Estimates for ideal, clean interfaces

compound, theory, remark, work of separation [J/m²]
bcc Nb(110)/orthorhombic PtGe(011) interface, ML-predicted r²SCAN+rVV10, -, 3.42
trigonal TiSe2(0001)/rhombohedral Bi2Te2S(0001) interface, ML-predicted r²SCAN+rVV10, this method failed a lab check: work of separation, 0.28
hexagonal AlN(0001)B/trigonal Ge2As2Te5(0001) interface, ML-predicted r²SCAN+rVV10, -, 0.77
tetragonal TiAl3(112)/tetragonal Sn(100) interface, ML-predicted r²SCAN+rVV10, -, 1.72
P63/m LaBr3(11-20) on F-43m AlP(110), ML-predicted r²SCAN+rVV10, -, 0.44
Cd(0001) on BaWO4(101) (scheelite structure), ML-predicted r²SCAN+rVV10, this method failed a lab check: a work of adhesion's change between two substrates, 0.45
tetragonal Mn2Au(001)/C15 YPt2(100) interface, ML-predicted r²SCAN+rVV10, -, 3.42
zinc-blende ZnTe(110)/orthorhombic KAuO2(010) interface, ML-predicted r²SCAN+rVV10, -, 0.27
TaN(10-10) [P-62m]/tetragonal ZrO2(100) interface, ML-predicted r²SCAN+rVV10, this method failed a lab check: work of separation, 3.35
P6/mmm TiB2(10-12) on P3m1 CuScS2(11-20), ML-predicted r²SCAN+rVV10, this method failed a lab check: work of separation, 2.72
cubic Ca(100)/cubic RuS2(100) interface, ML-predicted r²SCAN+rVV10, this method failed a lab check: work of separation, 4.13
orthorhombic Nb3B4(001)/cubic RhSi(110) interface, ML-predicted r²SCAN+rVV10, -, 4.08
I-42d CuPN2(100) on I4/mmm Rb2HgO2(110), ML-predicted r²SCAN+rVV10, -, 1.09
P6/mmm ThIr5(0001) on P-3m1 CaCd2Sb2(10-11), ML-predicted r²SCAN+rVV10, this method failed a lab check: work of separation, 2.7
trigonal Co2AlSi2(11-20)/cubic TaC(100) interface, ML-predicted r²SCAN+rVV10, -, 2.33
WC-type ZrTe(10-11)/cubic Co2MnGa(111) interface, ML-predicted r²SCAN+rVV10, -, 3.44
rhombohedral NaTmS2(10-14)/cubic Ge(110) interface, ML-predicted r²SCAN+rVV10, -, 0.68
CsCl-type YbPd(110)/hexagonal ZrNi3(10-10) interface, ML-predicted r²SCAN+rVV10, -, 3
Pd(111) on SiO2(111) (α-cristobalite structure), ML-predicted r²SCAN+rVV10, this method failed a lab check: a work of adhesion's change between two substrates, 0.78
orthorhombic Zr2Se(010)/α-Pa(101) interface, ML-predicted r²SCAN+rVV10, -, 3
hexagonal Ru(0001)/cubic Fe(100) interface, ML-predicted r²SCAN+rVV10, -, 4.75
K(110) on Sn-terminated Zr2SnC(0001), ML-predicted r²SCAN+rVV10, "this method has passed no lab check, and failed one on pairs that react", 1.42
tetragonal TaTe4(100)/monoclinic ScNbO4(11-1) interface, ML-predicted r²SCAN+rVV10, this method failed a lab check: work of separation, 0.4
K(110) on TiSi2(111) (C49 structure), ML-predicted r²SCAN+rVV10, "this method has passed no lab check, and failed one on pairs that react", 1.03